Properties predicted by machine learning for materials that may not exist (not calculations):

Crystal, Symmetry, Case, Theory, Remark, Result
"junction between AlSb0.6875P0.3125 and In0.125Al0.3125Ga0.5625As, coherently strained to (001)-oriented GaAs", -, -, ML-HSE06 + SOC, this method failed a lab check, conduction-band offset (In0.125Al0.3125Ga0.5625As minus AlP0.3125Sb0.6875) 0.21 eV
CaBi2O6, #162, vacancy on the bismuth sublattice, "an ML model of the study of a defect (r2SCAN, against HSE06's band edges)", further charges may be stable, "defect formation energy for a midgap Fermi level, minimized over the allowed atomic chemical potentials 4.47 eV"
zinc orthovanadate, #149, -, ML-HSE06, -, estimated band gap 4.42 eV
Al(001) on B2O3(01−11) (trigonal boria structure), -, -, ML-r2SCAN+rVV10, this method failed a lab check, interfacial cleavage energy 0.19 J/m²
Zr2HfC3(10-12) surface, #164, -, ML-r2SCAN, -, workfunction 4.11 eV
BaMg2InSi, #107, "migration of the silicon vacancy, path: the easiest", ML-r2SCAN on a learned potential's paths, -, activation energy for migration 1.75 eV
Na2Li2IrO4(010) surface, #12, -, ML-r2SCAN, -, surface formation energy 0.83 J/m²
TiSn3Bi4O14, P212121, -, ML-r2SCAN+rVV10, -, electron band mass 1.48 m₀
KNiMgZrO4, #11, -, ML-r2SCAN+U, -, estimated band gap 1.35 eV
CaV13O18, #1, -, ML-r2SCAN+U, -, electron band mass 16.1 m₀
Rh(110)/monolayer PtTe2 junction, -, -, ML-r2SCAN+rVV10, -, unrelaxed separation energy per unit area 2.33 J/m²
BiInO3/La0.5Y0.5InO3 on LaScO3(001), -, -, an ML model of a dielectric-dependent hybrid + SOC, this method failed a lab check, conduction-band offset (La0.5Y0.5InO3 minus BiInO3) 0.64 eV
Ag3BiS3, #148, -, ML-r2SCAN+rVV10, -, formation energy per atom -0.23 eV atom⁻¹
Sr3La(CN2)2F5(021) surface, #8, -, ML-r2SCAN, -, surface formation energy 0.63 J/m²
"junction between Ge and Si0.375Ge0.59375Sn0.03125, coherently strained to (110)-oriented Ge", -, -, ML-HSE06 + SOC, this method failed a lab check, conduction-band offset (Si0.375Ge0.59375Sn0.03125 minus Ge) -0.05 eV
amorphous In47Zn44Hf9 oxide, -, -, ML-r2SCAN, a learned potential made the glass, low-frequency dielectric constant 15.7
"junction between Ga0.8125In0.1875As and Mg0.875Zn0.125S, coherently strained to (110)-oriented Ge", -, -, ML-HSE06 + SOC, this method failed a lab check, conduction-band offset (Zn0.125Mg0.875S minus In0.1875Ga0.8125As) 0.63 eV
TlYMnSe3, #63, -, ML-r2SCAN+rVV10, -, electron band mass 2.40 m₀
Pb2VO(SeO3)3, #14, at 300 K, ML-r2SCAN+U, -, isotopically pure κph 0.86 W/m-K
OH6GeI3N3, P21/c, -, ML-r2SCAN+rVV10, -, mh* 1.29 m₀
"amorphous TeO2-GeO2-La2O3-ZnO (26.1 mol% GeO2, 13 mol% ZnO and 8.7 mol% La2O3, balance TeO2)", -, -, ML-r2SCAN, a learned potential made the glass, low-frequency dielectric constant 15.8
"amorphous SiO2-Al2O3-SrO (25.8 mol% Al2O3 and 17.6 mol% SrO, balance SiO2)", -, -, ML-r2SCAN with HSE06's shift, a learned potential made the glass; this method failed a lab check, estimated Tauc optical gap 6.32 eV
AgSn2As3(010) surface, #9, -, an ML model of the study of adsorption in HSE06+D4 (starting from r2SCAN's structures), -, ΔE_ads of F (HSE06-D4) -0.39 eV
SrTeO4, Pbcm, (100) surface, ML-r2SCAN, -, surface formation energy 0.73 J/m²
AgAuO2, #166, "migration of the silver vacancy, ion charge: 1, path: the easiest", ML-HSE06 on a learned potential's paths, -, activation energy for migration 0.46 eV
AlGaAs2(110)/NiAs interface, -, -, ML-r2SCAN, -, interfacial energy 0.95 J/m²
Zr5Si3, I4/mcm, "neutral Si vacancy, Si-rich", ML-r2SCAN, -, defect formation enthalpy ΔHf 3.57 eV
pyrochlore Nd2Tc2O7, -, -, ML-r2SCANh, -, high-frequency relative permittivity 5.55
ZrSc3Ta8N3O11, #174, -, ML-r2SCAN, -, formation energy per atom -2.54 eV atom⁻¹
rhombohedral LaAlO3(10-14) covered by SnO2(100), -, -, ML-r2SCAN+rVV10 with HSE06 band edges, -, valence-band offset (SnO2 minus LaAlO3) -0.06 eV
Ti11H9Cl2BO6, #2, -, ML-r2SCAN+rVV10, -, estimated band gap 0.00 eV
Cs2CeSn2Ge2Bi, P21/c, -, ML-HSE06, -, estimated band gap 1.23 eV